Properties predicted by machine learning

| Compound | Symmetry | Method | Heat of formation [eV per atom] |
|---|---|---|---|
| Al2V3GeMo16 | F222 | ML-r2SCAN | -0.1 |